- AuSn2Ge [R-3m], (10-14) surface: ML-r2SCAN WF 4.32 eV
- Nb5VW2(114) surface [I4/mmm, tetragonal]: ML-PBEsol WF 4.62 eV
- Ac2SeTe(10-11) surface [R-3m, rhombohedral]: ML-r2SCAN+rVV10 WF 3.23 eV
- Si4Ti3Zn(10-11) surface [R-3m, rhombohedral]: ML-r2SCAN WF 4.40 eV
- Ge3Rh2Y3(010) surface [Cmcm, orthorhombic]: ML-r2SCAN WF 3.05 eV
- Re5Sc3W(01-18) surface [R-3m, rhombohedral]: ML-r2SCAN WF 3.96 eV
- BiMoIrO6 [P1], (011) surface: ML-r2SCAN WF 5.06 eV
- CuTeY2(010) surface [Cmcm, orthorhombic]: ML-r2SCAN+rVV10 WF 3.70 eV